Task: estimate the ML-r²SCAN+rVV10 with HSE06 band edges result for NiAl(110) on NaF(001).
Answer: electron injection barrier 3.32 eV

Task: estimate the ML-r²SCAN with HSE06's shift result for amorphous In12Ge10Te78 (remark: a learned potential made the glass; this method failed a lab check).
Answer: predicted Tauc-plot optical bandgap 0.62 eV

Q: What does ML-r²SCAN+rVV10 give for amorphous aluminum-germanium-tellurium-sulfur (19 at.% Al, 7 at.% Ge, 35 at.% Te and 39 at.% S) (remark: a learned potential made the glass)?
A: The energy of formation from the elements is -0.46 eV per atom.

Task: estimate the ML-r²SCAN+rVV10 result for BaLaCuSe$_{3}$ in P$\bar{1}$.
Answer: bulk modulus B 46.5 GPa